Surrogate-model predictions

With ML-r²SCAN+rVV10, we obtain for a trigonal Ti₂O (011̄1)/tetragonal Nb₅Se₄ (110) junction a W_sep of 1.98 J m⁻².

With ML-r²SCAN+rVV10, we obtain for the Ni₂Si (101)–Rh (001) interface (remark: this method has passed no lab check, and failed one on pairs that react) a W_sep of 4.63 J m⁻².

With ML-r²SCAN+rVV10, we obtain for P63/mmc Mo2GaC(0001) on P6/mmm YGa2(0001) a W_sep of 3.73 J m⁻².

With ML-r²SCAN+rVV10, we obtain for an orthorhombic YGe (010)/orthorhombic Rb₂S₃ (110) junction (remark: this method failed a lab check: work of separation) a W_sep of 1.24 J m⁻².

With ML-r²SCAN+rVV10, we obtain for F-43m ScNiBi(110) on Pnma LaYO3(001) a W_sep of 2.03 J m⁻².

Calculations on a cubic InP (110)/NaCl-type LiI (110) junction with ML-r²SCAN+rVV10 yield a W_sep of 0.66 J m⁻².

Calculations on P6/mmm SrAg5(11-21) on Pnma Pd3B(010) with ML-r²SCAN+rVV10 yield a W_sep of 2.54 J m⁻².

With ML-r²SCAN+rVV10, we obtain for an orthorhombic Hf₃AlN (001)/orthorhombic SrSnO₃ (001) junction (remark: this method failed a lab check: work of separation) a W_sep of 3.79 J m⁻².

With ML-r²SCAN+rVV10, we obtain for a TaN (101̄1) [P6̄m2]/orthorhombic Ag₅SbS₄ (010) junction (remark: this method failed a lab check: work of separation) a W_sep of 3 J m⁻².

With ML-r²SCAN+rVV10, we obtain for Cmcm La3TaO7(100) on Pnma SrH2(100) a W_sep of 0.96 J m⁻².

With ML-r²SCAN+rVV10, we obtain for R32 Ni3S2(01-12) on Fdd2 Sr3As4(010) (remark: this method failed a lab check: work of separation) a W_sep of 1.73 J m⁻².

Calculations on an orthorhombic IrGe (011)/trigonal CaMg₂As₂ (0001) junction with ML-r²SCAN+rVV10 (remark: this method failed a lab check: work of separation) yield a W_sep of 1.56 J m⁻².

Calculations on a tetragonal Nb₅Si₃ (110)/orthorhombic NbB (010) junction with ML-r²SCAN+rVV10 yield a W_sep of 4.23 J m⁻².

With ML-r²SCAN+rVV10, we obtain for P6/mmm SrAg5(0001) on Fd-3m MgAl2O4(111) (remark: this method failed a lab check: work of separation) a W_sep of 2.29 J m⁻².

Calculations on a monoclinic V₂Se₉ (110)/orthorhombic InS (101) junction with ML-r²SCAN+rVV10 yield a W_sep of 0.36 J m⁻².

Calculations on an orthorhombic YGe₃ (010)/α-CaF₂ (110) junction with ML-r²SCAN+rVV10 (remark: this method failed a lab check: work of separation) yield a W_sep of 1.25 J m⁻².